Estimates, from a fitted model

For each compound: ML-estimated incompressibility [GPa]; ML-estimated Young's modulus [GPa]; ML-estimated volume per atom [Å³]
CsBaI3 is 13.5 16.8 48.2
CeAl2.6Be0.4 is 80 124 20.0
La6FeO2 is 55 67 25.6
Tb2MnC6 (Fm-3m) is 126 182 12.05
MoC is 351 546 10.25
Ba0.42Ni4Sb8.4Sn3.6 is 76 110 23.0
Ba0.53Sr0.47ZrO3 is 151 226 14.35
Ca1.63Mg0.987Fe0.01Mn0.002C1.371O6 is 95 102 11.51